ML-r2SCAN+rVV10 with HSE06 band edges gives a rhombohedral MgPdF6(01-12)/monoclinic Zn3Mo2O9(10-2) junction a valence band offset (MgPdF6 relative to Zn3Mo2O9) of -2.53 eV.

ML-r2SCAN predicts that PdAgAsO6 (space group No. 163) has a modulus of elasticity in shear of 55 GPa.

ML-r2SCAN, quasi-harmonic to first order predicts that RhCoFe4 (space group No. 12) has a r2SCAN-calculated average linear thermal expansivity at T = 300 K of 9.2 ppm/K.

ML-RPBE predicts that the (100) facet of GaSi2Sb (space group No. 6) has a RPBE adsorption energy of H of -0.25 eV.

ML-r2SCAN predicts that PtIr3Mg4F24 (space group No. 2) has a hole eff. mass of 21.1 m₀.

ML-r2SCAN+rVV10 gives hexagonal TaS2(0001) on top of rhombohedral Sb(0001), coincidence cell 2 (remark: this method failed a lab check) a work per unit area to separate the interface into two free surfaces of 0.44 J/m2.

ML-r2SCAN gives Co3Ti2Zr3 (space group No. 63) a heat of formation of -0.17 eV per atom.

ML-r2SCAN+rVV10 with HSE06 band edges predicts that a monoclinic Lu2SiO5(20-1)/GaSe(0001) (P6_3/mmc) junction has a valence band offset (Lu2SiO5 relative to GaSe) of -2.00 eV.